ML-r2SCAN gives the (110) surface of CaHfSiO5 in P-1 an adsorption energy of F by r2SCAN of 0.8 eV. ML-r2SCAN gives the (100) ordered Cd0.2Zn0.8Se0.8S0.2 surface in Imm2, #44 an adsorption energy of F by r2SCAN of 1.0 eV. ML-RPBE gives the (010) CaTa2N3 surface in Immm, #71 an adsorption energy of HCOO by RPBE of -2.7 eV. ML-RPBE gives the (001) HfRh2BiSb2 surface in P-4m2, #115 an adsorption energy of H by RPBE of 0.0 eV. ML-RPBE predicts that the (10-1) surface of Hf2IrAuBN in P21/m has an adsorption energy of N by RPBE of -0.5 eV. an ML model of the study of adsorption in HSE06+D4 (starting from r2SCAN's structures) gives the (100) surface of PdSbMn in P213 an adsorption energy of F by HSE06+D4 of -0.7 eV. an ML model of the study of adsorption in HSE06+D4 (starting from r2SCAN's structures) predicts that the (010) SrW2O4(AsO4)2 surface in P21/c, #14 has an adsorption energy of OH by HSE06+D4 of 2.1 eV. an ML model of the study of adsorption in HSE06 (starting from r2SCAN's structures) predicts that the (010) Al5As3Se3 surface in Pmm2, #25 has an adsorption energy of O by HSE06 of 0.0 eV. ML-RPBE predicts that the (110) Nb2TiIn surface in Fm-3m, #225 has an adsorption energy of CH3 by RPBE of 0.1 eV. ML-RPBE gives the (100) Hf2W3Al surface in P-43m, #215 an adsorption energy of N by RPBE of -2.4 eV. an ML model of the study of adsorption in HSE06 (starting from r2SCAN's structures) gives the (10-17) surface of ZnMnO2 in R3 an adsorption energy of NH3 by HSE06 of -1.1 eV. an ML model of the study of adsorption in HSE06 (starting from r2SCAN's structures) predicts that the (001) NaCoCu2BrCl7 surface in P21/c, #14 has an adsorption energy of S by HSE06 of 1.2 eV. ML-RPBE predicts that the (201) Zr3SiC2 surface in P-4m2, #115 has an adsorption energy of H by RPBE of -0.8 eV. ML-RPBE gives the (10-10) W3Re2N4 surface in P63/mmc, #194 an adsorption energy of O by RPBE of -1.1 eV. an ML model of the study of adsorption in HSE06 (starting from r2SCAN's structures) gives the (20-1) CaCe2N3 surface in C2/m, #12 an adsorption energy of N by HSE06 of 0.4 eV. ML-RPBE predicts that the (101) PdTe4 surface in Pmna, #53 has an adsorption energy of H by RPBE of 0.3 eV. an ML model of the study of adsorption in HSE06+D4 (starting from r2SCAN's structures) predicts that the (101) Ba2NbO4 surface in I4/mmm, #139 has an adsorption energy of H by HSE06+D4 of -1.1 eV. ML-RPBE gives the (111) CeAl2Bi surface in P4/mmm, #123 an adsorption energy of H by RPBE of -0.1 eV. an ML model of the study of adsorption in HSE06+D4 (starting from r2SCAN's structures) gives the (101) ScMgNi surface in Pnma, #62 an adsorption energy of H by HSE06+D4 of -1.0 eV. ML-RPBE gives the (010) ordered FeSb0.25As0.75 surface in Pc, #7 an adsorption energy of H by RPBE of -0.2 eV. ML-r2SCAN gives the (101) CuAg surface in P4/mmm, #123 an adsorption energy of O by r2SCAN of 1.1 eV. ML-RPBE predicts that the (001) La5Y3O12 surface in I212121, #24 has an adsorption energy of Cl by RPBE of -0.9 eV. ML-RPBE predicts that the (102) Mn2YLi3 surface in I4/mmm, #139 has an adsorption energy of CO by RPBE of -1.7 eV. an ML model of the study of adsorption in HSE06 (starting from r2SCAN+rVV10's structures) predicts that the (104) MoPt2Au surface in P4/mmm, #123 has an adsorption energy of CO by HSE06 of -1.7 eV.